Surrogate-model predictions

Crystal  Symmetry  System  Method  Remark  Result
crystalline InGaZnO4, with Ga and Zn ordered in rows  -  Be substituting for In paired with a Li_i interstitial  ML-HSE06  -  binding energy of the pair in charge state 0 0.92 eV
SrTiO3  -  diffusing Si interstitials carrying total charge 0, tetragonal  surrogate HSE06  -  migration energy 1.26 eV
monoclinic ZrO2  P21/c  C on O's site next to In on Zr's site  surrogate HSE06  -  binding energy of the neutral pair 3.12 eV
germanium  -  +2 state of the Nb interstitial  surrogate r2SCAN  -  kinetic barrier to long-range diffusion 1.47 eV
anatase TiO2  -  nearest-neighbor pair of an extra, interstitial F atom and an extra, interstitial Cu atom  ML-predicted HSE06  shallow levels aren't counted  +3/+2 ionization level above the VBM 0.57 eV
monoclinic HfO2  P21/c  Lu-on-Hf substitution and C on the Hf sublattice side by side  surrogate HSE06  -  binding energy at E_F = the host's own trapped hole's level 0.77 eV
α-quartz SiO2  -  nearest-neighbor pair of a chromium atom at an interstitial site and a gallium atom occupying a silicon site  ML-HSE06  -  binding energy for Ga_Si(-1) + Cr_i(0) → Ga_Si–Cr_i(-1) 0.41 eV
wurtzite GaN  -  first-neighbour pair formed by Sc substituting for Ga and W on the Ga sublattice  ML-predicted HSE06  -  binding energy associated with Sc_Ga(0) + W_Ga(+2) → Sc_Ga–W_Ga(+2) 0.15 eV
bulk hexagonal BN  -  complex of Ge substituting for B and the Cl_i defect at nearest-neighbour separation  ML-predicted HSE06  -  fixed-charge binding energy (q = -1) 1.28 eV
4H-SiC  P63mc  Al substituting for C paired with Mo on the C sublattice at nearest-neighbour distance  estimated HSE06  shallow levels aren't counted  E(+1/0) − E_VBM 1.96 eV
SiGe, ordered as zinc blende (the real alloy is random)  -  first-neighbour pair formed by P substituting for Ge and the O-on-Si substitution  estimated HSE06  -  binding energy of the complex formed via O_Si(0) + P_Ge(+1) → O_Si–P_Ge(+1) 0.98 eV
diamond cubic Si  Fd-3m  complex of P occupying one Si site and Mn occupying one Si site at nearest-neighbour separation  ML-HSE06  -  complex binding energy with E_F at the conduction band's bottom 1.01 eV
bulk 2H-WSe2  -  nearest-neighbor pair of a Cr atom at an interstitial site and O at a Se site  ML-estimated HSE06  -  complex binding energy for total charge +1 0.11 eV
Cu2O  Pn-3m  Au on interstitial sites with charge +1, cuprite  surrogate HSE06  -  energy barrier for diffusion (excluding formation) 0.56 eV
wurtzite ZnO  -  Y on Zn's site next to interstitial Cr  ML-HSE06  -  binding energy (positive if they attract) (Y_Zn(+1) + Cr_i(+3) → Y_Zn–Cr_i(+4)) -1.46 eV
α-quartz GeO2  P3121  indium on the germanium site next to zinc on the germanium site  surrogate HSE06  shallow levels aren't counted  -2/-3 level below the conduction band minimum 1.76 eV